Compound; Symmetry; Case; Theory; Remark; Transition level above valence band (+1/0) [eV]
Ca2ScWO6; #8; substitutional Cl impurity at the O site; ML-r2SCAN with HSE06 band edges; further charges may be stable; 1.43
Ba2ZnGe2O7; #113; substitutional Li impurity at the Zn site; ML-r2SCAN with HSE06 band edges; further charges may be stable; 0.69
NaBa2TcN4; #24; N vacancy; ML-r2SCAN with HSE06 band edges; further charges may be stable; 2.12
GdIn31O48; #148; antisite Gd on the In sublattice; ML-HSE06; further charges may be stable; 0.33
ordered In0.75Al0.25N; #8; substitutional Ca impurity at the N site; ML-HSE06; further charges may be stable; 1.28
K2MoO4 (potassium orthomolybdate); #12; substitutional Nb impurity at the Mo site; ML-HSE06; further charges may be stable; 1.40
Mg3ZnO4; Cm; O vacancy; ML-DD-RSH-CAM; further charges may be stable; 3.96
HfThO4; #4; O vacancy; ML-r2SCAN with HSE06 band edges; further charges may be stable; 4.32
ordered Ga0.5Al0.5N; #122; substitutional Si impurity at the Al site; ML-DD-RSH-CAM; further charges may be stable; 4.89
AgGaO2 (silver gallate); #166; substitutional C impurity at the O site; ML-r2SCAN with HSE06 band edges; further charges may be stable; 0.71
SrSn(PO4)2; #15; substitutional Cl impurity at the O site; ML-HSE06; further charges may be stable; 4.40
HgCr2O7; #145; antisite Hg on the Cr sublattice; ML-HSE06; further charges may be stable; 1.47